# Machine-learning estimates

ML-r2SCAN+rVV10 run on cuprous chromite (1-102) (R-3m)/barium tungstate (001) (I4_1/a) (remark: this method failed a lab check) finished: work of separation (WoS) = 1.1 J/m²